ML estimates for real and hypothetical materials (not calculations).

Calculations on a-Al2O3-SiO2-La2O3 (molar ratio 44.5:43.8:11.7) with ML-r2SCAN with HSE06's shift (remark: a learned potential made the glass; this method failed a lab check) yield a predicted optical band gap (Tauc) of 6.50 eV.
With ML-r2SCAN with HSE06's shift, we obtain for amorphous Sb15Se40S45 (remark: a learned potential made the glass; this method failed a lab check) a predicted optical band gap (Tauc) of 1.52 eV.
With ML-r2SCAN with HSE06's shift, we obtain for amorphous Al54Ba46 oxide (remark: a learned potential made the glass; this method failed a lab check) a predicted optical band gap (Tauc) of 4.95 eV.
Calculations on a-Si0.71Ta0.2Ti0.09O1.05N0.7 with ML-r2SCAN with HSE06's shift (remark: a learned potential made the glass; this method failed a lab check) yield a predicted optical band gap (Tauc) of 3.56 eV.
With ML-r2SCAN with HSE06's shift, we obtain for amorphous La82Si18 oxide (remark: a learned potential made the glass; this method failed a lab check) a predicted optical band gap (Tauc) of 5.25 eV.
Calculations on a-Nb70S15Se15 with ML-r2SCAN with HSE06's shift (remark: a learned potential made the glass; this method failed a lab check) yield a predicted optical band gap (Tauc) of 2.82 eV.
Calculations on a-Te73P27 with ML-r2SCAN with HSE06's shift (remark: a learned potential made the glass; this method failed a lab check) yield a predicted optical band gap (Tauc) of 0.56 eV.
With ML-r2SCAN with HSE06's shift, we obtain for a-Ta0.52Ti0.35La0.13O1.03N0.78 (remark: a learned potential made the glass; this method failed a lab check) a predicted optical band gap (Tauc) of 3.20 eV.
Calculations on amorphous As33Ge36Te31 with ML-r2SCAN with HSE06's shift (remark: a learned potential made the glass; this method failed a lab check) yield a predicted optical band gap (Tauc) of 0.46 eV.
With ML-r2SCAN with HSE06's shift, we obtain for a-Ge75Zr13As12 (remark: a learned potential made the glass; this method failed a lab check) a predicted optical band gap (Tauc) of 0.84 eV.
With ML-r2SCAN with HSE06's shift, we obtain for a-Al2O3-B2O3-TiO2 (molar ratio 66.3:26:7.7) (remark: a learned potential made the glass; this method failed a lab check) a predicted optical band gap (Tauc) of 4.34 eV.
With ML-r2SCAN with HSE06's shift, we obtain for amorphous TeO2-doped MgO (22 mol% TeO2) (remark: a learned potential made the glass; this method failed a lab check) a predicted optical band gap (Tauc) of 3.89 eV.
Calculations on a-TiO2-HfO2-ZrO2-Ta2O5 (molar ratio 42.3:39.2:15.5:3.1) with ML-r2SCAN with HSE06's shift (remark: a learned potential made the glass; this method failed a lab check) yield a predicted optical band gap (Tauc) of 4.26 eV.
With ML-r2SCAN with HSE06's shift, we obtain for a-ZrO2-Al2O3-Ta2O5-HfO2 (molar ratio 67.5:22.3:5.1:5.1) (remark: a learned potential made the glass; this method failed a lab check) a predicted optical band gap (Tauc) of 5.14 eV.
With ML-r2SCAN with HSE06's shift, we obtain for a-Si0.69Zr0.31O0.71N0.86 (remark: a learned potential made the glass; this method failed a lab check) a predicted optical band gap (Tauc) of 3.65 eV.
With ML-r2SCAN with HSE06's shift, we obtain for amorphous Zr73Ta27 oxide (remark: a learned potential made the glass; this method failed a lab check) a predicted optical band gap (Tauc) of 4.87 eV.
With ML-r2SCAN with HSE06's shift, we obtain for amorphous In63Te37 (remark: a learned potential made the glass; this method failed a lab check) a predicted optical band gap (Tauc) of 0.40 eV.
Calculations on a-Al2O3-HfO2-GeO2-SiO2 (molar ratio 46:24.8:16.1:13.1) with ML-r2SCAN with HSE06's shift (remark: a learned potential made the glass; this method failed a lab check) yield a predicted optical band gap (Tauc) of 5.53 eV.
Calculations on a-Te75Ag21In4 with ML-r2SCAN with HSE06's shift (remark: a learned potential made the glass; this method failed a lab check) yield a predicted optical band gap (Tauc) of 0.38 eV.
With ML-r2SCAN with HSE06's shift, we obtain for amorphous Zr44La36Si20 oxide (remark: a learned potential made the glass; this method failed a lab check) a predicted optical band gap (Tauc) of 5.41 eV.
Calculations on a-SnO2-ZrO2-WO3 (molar ratio 42:33:25) with ML-r2SCAN with HSE06's shift (remark: a learned potential made the glass; this method failed a lab check) yield a predicted optical band gap (Tauc) of 3.93 eV.
Calculations on a-Si59Te24Hf17 with ML-r2SCAN with HSE06's shift (remark: a learned potential made the glass; this method failed a lab check) yield a predicted optical band gap (Tauc) of 1.33 eV.
Calculations on amorphous Al89Si11 oxide with ML-r2SCAN with HSE06's shift (remark: a learned potential made the glass; this method failed a lab check) yield a predicted optical band gap (Tauc) of 5.69 eV.
With ML-r2SCAN with HSE06's shift, we obtain for a-Ge54Te32P14 (remark: a learned potential made the glass; this method failed a lab check) a predicted optical band gap (Tauc) of 0.30 eV.